Neural-network predictions (not first-principles results).

With ML-HSE06 with spin–orbit coupling, we obtain for InP/Al0.25Ga0.75As0.625Sb0.375 on GaAs(001) (remark: this method failed a lab check) a VBO (InP − Al₀.₂₅Ga₀.₇₅As₀.₆₂₅Sb₀.₃₇₅) of -0.73 eV.